{"compound": "tetragonal La₅Zn₂Sb", "space_group": "I4/mcm", "system": "(112)-oriented surface", "method": "ML-r²SCAN", "vacuum work function [eV]": 2.73}
{"compound": "rhombohedral TiTaN₂", "space_group": "R3̄m", "system": "(101̄4)-oriented surface", "method": "ML-PBEsol", "vacuum work function [eV]": 2.96}
{"compound": "Mg2Ti3O2N3", "space_group": "I4/mmm", "method": "ML-r²SCAN", "estimated band gap [eV]": 0.00}
{"compound": "Li-ended LiAlO₂(101) (γ-LiAlO2 structure) with a Pd(111) overlayer", "method": "ML-r²SCAN+rVV10 with HSE06 band edges", "Schottky barrier to the conduction band [eV]": 3.38}
{"compound": "orthorhombic Ba₂Ge", "space_group": "Pnma", "system": "N_Ge", "method": "ML-HSE06", "remark": "further charges may be stable", "E(1+/0) - E_VBM [eV]": 0.27}
{"compound": "orthorhombic HfO₂", "space_group": "Pbca", "system": "Al_Hf, Δμ at the growth limit of lowest defect ΔHf", "method": "ML-r²SCAN with HSE06 band edges", "remark": "further charges may be stable", "energy of defect formation with the Fermi level at the gap centre [eV]": 1.17}
{"compound": "rhombohedral Sc₂NiOsO₆", "space_group": "R3̄", "system": "(101̄1)-oriented surface", "method": "ML-r²SCAN", "E_surf [J/m2]": 1.45}
{"compound": "trigonal Rb₃SrNp₂O₉", "space_group": "P3̄m1", "system": "(0001)-oriented surface", "method": "ML-r²SCAN", "vacuum work function [eV]": 3.43}
{"compound": "P63/m Ta3Se4(10-10) on P42/mnm MnF2(100)", "method": "ML-r²SCAN+rVV10 with HSE06 band edges", "remark": "this method failed a lab check", "Schottky barrier to the conduction band [eV]": 1.75}
{"compound": "tetragonal ZrTaIr₆", "space_group": "P4/mmm", "system": "V_Ta⁰, Ta-rich limit", "method": "ML-r²SCAN", "defect formation enthalpy ΔHf [eV]": 5.29}
{"compound": "C6H4N2S4", "space_group": "P21/c", "method": "ML-HSE06", "estimated band gap [eV]": 2.81}
{"compound": "LaBi2O4Cl", "space_group": "P4/mmm", "method": "ML-r²SCAN+rVV10", "mh* [m_e]": 1.30}